Properties predicted by machine learning for real and hypothetical materials (not calculations):

Calculations on MoSi$_2$(110) (molybdenum disilicide type) with a Co(0001) overlayer with ML-r2SCAN+rVV10 (remark: this method failed a lab check) yield an ideal work of separation (W$_{sep}$) of 4.26 J/m². Calculations on Sc-ended ScB$_2$(0001) (aluminium diboride type) with an Au(111) overlayer with ML-r2SCAN+rVV10 (remark: this method failed a lab check) yield an ideal work of separation (W$_{sep}$) of 3.91 J/m². Calculations on Ta-ended Ta$_2$N(10−11) (ε-Fe2N type) with a Tl(0001) overlayer with ML-r2SCAN+rVV10 (remark: this method failed a lab check) yield an ideal work of separation (W$_{sep}$) of 2.44 J/m². Calculations on Al-ended Ti$_3$AlC$_2$(0001) (312 MAX type) with a Sb(0001) overlayer with ML-r2SCAN+rVV10 (remark: this method failed a lab check) yield an ideal work of separation (W$_{sep}$) of 0.84 J/m². With ML-r2SCAN+rVV10, we obtain for Na$_2$O(111) (antifluorite type) with a Sb(0001) overlayer (remark: this method failed a lab check) an ideal work of separation (W$_{sep}$) of 0.32 J/m². With ML-r2SCAN+rVV10, we obtain for CuPd(110) on RuO2(110) (rutile structure) (remark: this method failed a lab check) an ideal work of separation (W$_{sep}$) of 1.89 J/m². With ML-r2SCAN+rVV10, we obtain for BaF$_2$(111) (fluorite type) with a Sr(001) overlayer (remark: this method failed a lab check) an ideal work of separation (W$_{sep}$) of 0.43 J/m². Calculations on Pt(111) on Nb-ended NbB2(0001) (aluminium diboride structure) with ML-r2SCAN+rVV10 (remark: this method failed a lab check) yield an ideal work of separation (W$_{sep}$) of 5.97 J/m². With ML-r2SCAN+rVV10, we obtain for PdSi(111) (MnP type) with a Cu(001) overlayer (remark: this method failed a lab check) an ideal work of separation (W$_{sep}$) of 2.92 J/m². Calculations on BaO-ended BaZrO$_3$(001) (cubic perovskite type) with a Cd(0001) overlayer with ML-r2SCAN+rVV10 (remark: this method failed a lab check) yield an ideal work of separation (W$_{sep}$) of 0.60 J/m². With ML-r2SCAN+rVV10, we obtain for BaWO$_4$(101) (scheelite type) with an Au(001) overlayer (remark: this method failed a lab check) an ideal work of separation (W$_{sep}$) of 0.48 J/m². With ML-r2SCAN+rVV10, we obtain for Ta$_2$B(101) (CuAl2 type) with a TiN(001) overlayer (remark: this method failed a lab check) an ideal work of separation (W$_{sep}$) of 3.02 J/m².